| Compound | Symmetry | Functional | Bulk over shear modulus |
|---|---|---|---|
| ScAg$_{2}$BaSe$_{4}$ | No. 23 | ML-r2SCAN+rVV10 | 2.75 |